These calculated values have been blurred a little, so none is exact.

Note that the approximate r2SCAN migration barrier (in all three dimensions) for He interstitial migration in zinc-blende boron arsenide (q=0) is about 1.2 eV.
The migration barrier (in all three dimensions) that approximate r2SCAN assigns to migration of the Ta<sub>Ti</sub>–V<sub>Ti</sub> pair in rock-salt titanium carbide (remark: The search reached its limit of time before it had tried every likely hop, so a lower path is likelier than usual; The C atoms round a vacancy of Ti can bond to each other in many ways, of which a search meets only some) is about 7.11 eV.
With exchange and correlation described by approximate r2SCAN, the migration barrier (along [0 0 1]) for H interstitial migration in ordered ferroelectric HZO (q=-1) is about 0.7 eV.
Note that the approximate r2SCAN migration barrier (along [0 0 1]) for He migration by the interstitial mechanism in HfSiO4 (I41/amd, zircon-type, charge 0) is 0.24 eV.
We report the approximate r2SCAN migration barrier (in all three dimensions) for Sc migration by the vacancy mechanism in BAs (F-43m, zinc-blende, on B's site, paired with a vacancy of B, charge -3) as about 3.24 eV.
Turning to Zn migration by the interstitial mechanism in LiTaO3 (R3c, rhombohedral, charge +2), the approximate HSE06 migration barrier (within the (0 0 1) plane) amounts to 1.83 eV.
Based on approximate r2SCAN, the migration barrier (in all three dimensions) for Cl interstitial migration in GaAs (gallium arsenide) (q=+1) is estimated at 1.3 eV.
Applied to migration of the S<sub>N</sub>–V<sub>N</sub> pair in rock-salt zirconium nitride, approximate r2SCAN gives the migration barrier (in all three dimensions) as 3.94 eV.
Based on approximate HSE06, the migration barrier (at least along [1 2 -1]) for migration of the Zr<sub>Ga</sub>–V<sub>Ga</sub> pair in GaSb (gallium antimonide) (q=-2) is estimated at 1.6 eV.
Density functional theory with approximate r2SCAN puts the migration barrier (along [0 1 0]) for Al migration by the interstitial mechanism in YF3 (Pnma, orthorhombic, charge +1) at 1.04 eV.
The approximate r2SCAN data give the migration barrier (along [0 0 1]) for Cr interstitial migration in α-quartz germanium dioxide (q=+2, unpaired electrons: 4) as about 0.11 eV.
If you need the migration barrier (within the (0 0 1) plane) for Zr interstitial migration in hexagonal boron nitride (q=+2, unpaired electrons: 2), approximate r2SCAN gives 0.77 eV.
As for Zr interstitial migration in InP (indium phosphide) (q=+4), the migration barrier (in all three dimensions) with approximate r2SCAN comes out at 2.21 eV.
If you need the migration barrier (within the (0 0 1) plane) for Li migration by the interstitial mechanism in Al2O3 (R-3c, corundum, charge +1), approximate r2SCAN gives 2.39 eV.
In this work, the migration barrier (in all three dimensions) for Fe interstitial migration in rhombohedral lanthanum aluminate (q=0) (remark: At the highest saddle the closed shell isn't the lowest electronic state; If the spin changes on the way, to 2 unpaired electrons, the barrier in r2SCAN could be as low as 1.96 eV; If the spin changes on the way, to 2 unpaired electrons, the barrier in HSE06 could be as low as 1.80 eV) at the approximate HSE06 level is about 2.04 eV.
For Sn interstitial migration in ordered zinc-blende SiGe (q=0), we find the approximate r2SCAN migration barrier (in all three dimensions) to be 0.85 eV.
Approximate r2SCAN migration barrier (along [0 1 0]) for Mg migration by the vacancy mechanism in Ga2O3 (C2/m, β-phase, on Ga's site, paired with a vacancy of Ga, charge -4) (remark: The guest and the vacancy have formal charges of one sign, so they may repel, and be kept together only by the definition): about 1.5 eV.
If approximate r2SCAN is used for Br interstitial migration in zircon-type hafnium silicate (q=-1) (remark: In r2SCAN a form with the displaced host atom further from the guest, or the host further rearranged, lies up to 1.1 eV below the lowest compact form), the resulting migration barrier (along [0 0 1]) is about 0.30 eV.
